Machine-learning estimates, not calculations

ML-estimated HSE06 predicts that Cu_C bound to a nearest-neighbour C vacancy carrying total charge +1 in SiC (space group F-43m) (3C) has an activation energy for migration of 4.91 eV.